Surrogate-model predictions

{"compound": "monoclinic HfO2", "system": "K substituting for Hf next to a Hf atom at an interstitial site", "method": "ML-estimated HSE06", "remark": "shallow levels aren't counted", "transition level for -1/-2 relative to the VBM [eV]": 5.2}